Estimates, from a fitted model

# ML-estimated characteristic Debye temperature [K]; ML-estimated bulk modulus K [gigapascals]; ML-estimated formation enthalpy [eV/atom]; ML-estimated melting point T_m [K]; ML-estimated Young's modulus E [GPa]
ZnGeSb2 260 57 -0.08 770 72
Pd-Sn-In compound Pd3Sn0.94In0.06 300 163 -0.53 1547 171
Sr0.25Ca0.75Sn4 190 45.8 -0.38 796 51
B2Co1.2LaRh0.8 410 129 -0.57 1749 197
Zr-Ni-Fe compound Zr2Ni0.3Fe0.7 250 103 -0.24 1322 79
Al2Co3Ge5 (aluminum cobalt germanide) 430 134 -0.29 1170 184
Cu(NiSe)2 260 89 -0.30 1119 85
Pr0.4Sm1.6O3 (praseodymium samarium oxide) 380 144 -3.77 2464 156
Mn9Sb8I7 (space group Fm-3m) 170 27.6 -0.37 1011 38.9
Mo-Co compound Mo0.9Co0.1 420 266 0.01 2235 306
VGa2Co 430 147 -0.28 1333 201
Ti4FeC5 (titanium iron carbide) 870 251 -0.72 2641 418
Ca-Ga-Sn compound CaGaSn 260 46.1 -0.52 1094 68
Ca0.25Ce0.75P2Pd2 280 107 -1.00 1611 136
ZrTaTiNbPt 270 175 -0.51 1924 181
CeAl5Ge3 (cerium aluminum germanide) 340 79 -0.35 1210 109
Tb2W4O11 (terbium tungsten oxide) 400 172 -2.64 2022 195
Ir4Ag0.948P0.9Al0.1 250 263 -0.09 1717 204
Co0.7As2.92Rh0.3 (space group Im-3) 400 134 -0.31 1311 211